Estimated by a model fitted to DFT

Task: estimate the ML-predicted HSE06 result for Ca on In's site next to interstitial Mn in bixbyite In2O3 [Ia-3].
Answer: binding energy Eb for Ca_In[-] + Mn_i[3+] -> (Ca_In–Mn_i)[2+] (energy released on pairing) 1.77 eV

Q: What does surrogate HSE06 give for the Li–Sc complex (Li_Ga–Sc_Ga) in β-gallium oxide [#12] (remark: shallow levels aren't counted)?
A: The transition level ε(2-/-) measured down from the CBM is 2.54 eV.

Task: estimate the ML-estimated HSE06 result for the N–Na complex (N_i–Na_i) in alpha-quartz silica (remark: shallow levels aren't counted).
Answer: transition level ε(2+/3+) measured from the VBM 0.24 eV

Task: estimate the estimated HSE06 result for the Mg–W complex (Mg_In–W_In) in monoclinic IGZO [#10] (ordered alloy).
Answer: binding energy Eb for Mg_In[-] + W_In[2+] -> (Mg_In–W_In)[+] (energy released on pairing) 0.76 eV